Learned estimates of DFT results for possibly hypothetical materials (not simulated directly):

We ran ML-r2SCAN+rVV10 shifted to the HSE06 gap on C15H10F5NO in Cc and found that its threshold energy for direct absorption of 1 per micrometer is 4.35 eV.
When LaGaN2 in Pna21 is calculated with ML-r2SCAN shifted to the HSE06 gap, the threshold energy for direct absorption of 1 per micrometer is 3.38 eV.
We ran ML-r2SCAN shifted to the HSE06 gap on LiPaO$_{3}$ (lithium protactinium oxide) in Cmcm and found that its threshold energy for direct absorption of 1 per micrometer is 5.00 eV.
We ran ML-r2SCAN shifted to the HSE06 gap on MgRbPO$_{4}$ in P2$_{1}$/c and found that its threshold energy for direct absorption of 1 per micrometer is 7.74 eV.
We ran ML-r2SCAN+rVV10 shifted to the HSE06 gap on C$_{17}$H$_{12}$IClN$_{2}$O in P-1 and found that its threshold energy for direct absorption of 1 per micrometer is 3.42 eV.
When YAuS$_{2}$ (yttrium gold sulfide) in Pm is calculated with ML-r2SCAN+rVV10 shifted to the HSE06 gap, the threshold energy for direct absorption of 1 per micrometer is 2.54 eV.
When C$_{12}$H$_{16}$Nb$_{4}$Na in C2/c is calculated with ML-r2SCAN+rVV10 shifted to the HSE06 gap, the threshold energy for direct absorption of 1 per micrometer is 1.45 eV.
We ran ML-r2SCAN shifted to the HSE06 gap on Sr$_{4}$O$_{2}$HBr in R-3m and found that its threshold energy for direct absorption of 1 per micrometer is 2.39 eV.
When RbMgRhF$_{6}$ (rubidium magnesium rhodium fluoride) in P312 is calculated with ML-r2SCAN shifted to the HSE06 gap, the threshold energy for direct absorption of 1 per micrometer is 4.83 eV.
When C$_{12}$H$_{20}$N$_{2}$O$_{6}$ in P-1 is calculated with ML-r2SCAN+rVV10 shifted to the HSE06 gap, the threshold energy for direct absorption of 1 per micrometer is 5.48 eV.
We ran ML-r2SCAN+rVV10 shifted to the HSE06 gap on Hg$_{10}$H$_{20}$CuN$_{2}$O$_{4}$ in P1 and found that its threshold energy for direct absorption of 1 per micrometer is 2.50 eV.
When Hf2Fe3HP6O22 in P-1 is calculated with ML-r2SCAN+U shifted to the HSE06 gap, the threshold energy for direct absorption of 1 per micrometer is 3.01 eV.